Estimates from a network trained on simulations for known or invented materials

tetragonal Na6Mg10ZrSn6Rh (space group P4mm, tetragonal)
functional: ML-DFT-r2SCAN
cohesive energy: 2.51 eV/atom

Be2Al6O11 (space group P21)
functional: ML-DFT-r2SCAN
cohesive energy: 6.41 eV/atom

Sr2OBrF (space group P3m1)
functional: ML-r²SCAN+rVV10
cohesive energy: 5.01 eV/atom

rhombohedral Pb2SnAs2 (lead tin arsenide) (space group R-3m, rhombohedral)
functional: ML-DFT-r2SCAN
cohesive energy: 2.94 eV/atom